crystal	symmetry	case	method	workfunction [eV]
PtScLi	Cmcm, #63	(011)-oriented surface	ML-r2SCAN+rVV10	3.1
AgCa	Pm-3m, #221	(310)-oriented surface	ML-DFT-r2SCAN	2.9